{"formula": "Mn₄B₂TePd₄Rh₇", "sg": "P4/m, No. 83", "xc": "ML-DFT (r2SCAN)", "real part of the dielectric function at 633 nm": -0.6}